Machine-learning estimates for materials that may not exist.

Compound  Space group  Functional  Remark  Result
film of cubic NdB₆(111) on cubic CaSe(100)  -  ML-r2SCAN+rVV10 with HSE06 band edges  this method failed a lab check; 4f levels left out  electron barrier 1.10 eV
tetragonal Mg₄NbRh₅  P4/m  ML-r2SCAN  -  bulk modulus 144 GPa
Si₀.₆₁Al₀.₃₂Zr₀.₀₇O₀.₇₅₄N₀.₇₂₄ glass  -  ML-r2SCAN+rVV10  a learned potential made the glass  Young's modulus 170 GPa
orthorhombic Sc₃Te  Cmcm  ML-r2SCAN  -  energy of formation -0.68 eV per atom